Approximate values from a learned model.

Q: What does ML-r²SCAN give for Gd₇ErO₁₂ (space group I2₁2₁2₁, #24) (remark: 4f levels left out)?
A: The slope of E_g versus pressure is 14 meV/GPa.

Task: estimate the ML-r²SCAN result for Sr₃Tc₂O₇ (space group I4/mmm, #139).
Answer: slope of E_g versus pressure -11 meV/GPa